Output of a DFT surrogate for known or invented materials.

When Rb2Ag2PaTe4 (C2/m) (at 300 K) is calculated with ML-r2SCAN+rVV10, the lattice component of thermal diffusivity is 0.52 mm²/s.